Task: estimate the ML-r2SCAN+rVV10 with HSE06 band edges result for the tetragonal ZrO2(001)/palmierite-type Ba3V2O8(0001) heterojunction.
Answer: VBO (ZrO2 relative to Ba3V2O8) -1.86 eV

Task: estimate the ML-r2SCAN+rVV10 result for the Ba–Sn antisite pair in Ba2RaSnSe4 in P2/m (charge: 0).
Answer: E_f (close antisite pair) -0.31 eV

Q: What does ML-r2SCAN meta-GGA give for the Mo2S3/AlGaN2(0001) interface?
A: The interface energy is 1.54 J/m^2.

Q: What does ML-r2SCAN+rVV10 give for the (110) surface of ScLa5S6 in I4/mmm?
A: The E_vac − EF is 2.11 eV.

Q: What does ML-r2SCAN with HSE06's shift give for amorphous Ge17Se33Te50 (remark: a learned potential made the glass; this method failed a lab check)?
A: The estimated Tauc optical gap is 0.89 eV.

Q: What does ML-r2SCAN meta-GGA give for SrZr7Co7Ag3W7 in I-4m2?
A: The room-temperature resistivity is 48 uOhm cm.

Q: What does ML-r2SCAN meta-GGA give for the (100) surface of Ga12O17 in P2/m?
A: The ΔE_H2O* (r2SCAN) is -0.84 eV.

Q: What does ML-r2SCAN meta-GGA give for the BaSi/AlSb(001) interface?
A: The interface energy is -0.51 J/m^2.

Q: What does ML-r2SCAN meta-GGA give for the (1 0 0) surface of BaAg2SiO4 in I222 (from the bulk band edges)?
A: The ionization potential is 4.95 eV.

Task: estimate the ML-r2SCAN+rVV10 with HSE06 band edges result for monolayer PtTe2 on ZrSiTe (remark: this method failed a lab check).
Answer: ΦBn 0.95 eV

Task: estimate the ML-r2SCAN meta-GGA result for crystalline Au3WN4 deposited on HfO2, interfacial oxygen 7 nm⁻² (remark: a learned potential made the glass; this method failed a lab check).
Answer: effective work function (EWF) 5.37 eV

Q: What does ML-HSE06 hybrid DFT give for Sc_Mg in MgCdGe2As4 in I-4 (remark: further charges may be stable)?
A: The donor level (+/0) above Ev is 1.06 eV.

Task: estimate the ML-HSE06 with spin–orbit coupling result for Al0.0625Ga0.9375Sb/In0.875Ga0.125P on InAs(001) (remark: this method failed a lab check).
Answer: VBO (Al0.0625Ga0.9375Sb relative to In0.875Ga0.125P) 0.78 eV

Q: What does ML-r2SCAN meta-GGA give for La3Nb3VSbO17 in I-4?
A: The mh* is 7.2 m_0.

Task: estimate the ML-r2SCAN meta-GGA result for amorphous Si65Al35 oxynitride with 33% N (remark: a learned potential made the glass).
Answer: estimated Eg (with band tails) 3.67 eV

Q: What does ML-r2SCAN+rVV10 give for C13K10N2O2 in P-1?
A: The mh* is 7.4 m_0.

Q: What does ML-r2SCAN+rVV10 give for Mn2Ru2O11 in P-1?
A: The E_f is -1.18 eV atom⁻¹.

Task: estimate the ML-r2SCAN meta-GGA result for CuZn2InSe4 in I-42m.
Answer: mh* 0.81 m_0

Task: estimate the ML-r2SCAN meta-GGA result for Be3Ni deposited on Al2O3 (remark: a learned potential made the glass).
Answer: unrelaxed work of adhesion 2.76 J/m^2

Q: What does ML-GW (G0W0@r2SCAN) give for Ba2Nb2O7 in Cmc2_1?
A: The estimated bandgap is 4.63 eV.

Q: What does ML-r2SCAN+rVV10 with HSE06 band edges give for the tetragonal InGaSb2(100) [zincblende (110)]/cubic NaCl(110) heterojunction?
A: The VBO (InGaSb2 relative to NaCl) is 4.14 eV.

Task: estimate the ML-r2SCAN+rVV10 with HSE06 band edges result for the orthorhombic ZnGeN2(010)/cubic Rb2TeCl6(111) heterojunction, coincidence cell 2.
Answer: VBO (ZnGeN2 relative to Rb2TeCl6) 1.02 eV

Task: estimate the ML-HSE06 hybrid DFT result for YBiO4 in I4_1/amd.
Answer: high-frequency dielectric constant ε∞ 4.55

Task: estimate the ML-r2SCAN meta-GGA result for V_Ba^0 in Ba5Ga2Si2 in Ima2 (at the Ba-rich extreme).
Answer: formation energy 1.27 eV